Estimates from a network trained on simulations for materials that may not exist (not simulated directly)

1. Bi3Se4 (0001)/NiAl (110): ML-r2SCAN+rVV10 (remark: this method failed a lab check) work of separation W_sep 1.20 J/m²
2. MgI2 (0001)/monoclinic B2O3 (010), fit 2: ML-r2SCAN+rVV10 (remark: this method failed a lab check) work of separation W_sep 0.18 J/m²
3. NdGa2 (10-11)/FeP2 (010): ML-r2SCAN+rVV10 (remark: this method failed a lab check) work of separation W_sep 1.98 J/m²
4. Cu (100)/HfB2 (0001): ML-r2SCAN+rVV10 (remark: this method failed a lab check) work of separation W_sep 4.36 J/m²